Estimated by a model fitted to DFT

## V$_{2}$B$_{3}$(111) on a tantalum digermanide (10-11) substrate
ML-r²SCAN+rVV10 results
separation work: 2.93 J/m^2